compound; symmetry; functional; result
Sb7SnBi5; No. 8; ML-r²SCAN+rVV10; largest principal value of ω_p 2.31 eV
Ba6AlNi11Ru4Pb2; P3; ML-DFT-r2SCAN; interband ε_2 at 2 eV 16.4